Compound, Symmetry, Method, Remark, Result
Au8Al2Sr, C2/m, ML-DFT (r2SCAN), -, estimated bandgap 0.00 eV
BiScO3/BaSn0.5Zr0.5O3 heterojunction (substrate: CaZr0.75Ti0.25O3(001)), -, an ML model of a dielectric-dependent hybrid+SOC, this method failed a lab check, VBO (BiScO3 relative to BaZr0.5Sn0.5O3) 1.37 eV